## tetragonal BaPt2InGa intermetallic (P4/nmm)
ML-r²SCAN, from the Fermi surface results
average Drude plasma frequency: 4.4 eV